Rough figures, taken from calculations and perturbed at random

1. zinc sulfide (ZnS) (#216), interstitial aluminum (Al_i) diffusion, zinc-blende, singly positive: approximate r²SCAN migration barrier (in all three dimensions) 0.62 eV
2. tin dioxide (SnO2) (#136), interstitial bromine (Br_i) diffusion, rutile, singly positive: approximate r²SCAN migration barrier (along [0 0 1]) 0.44 eV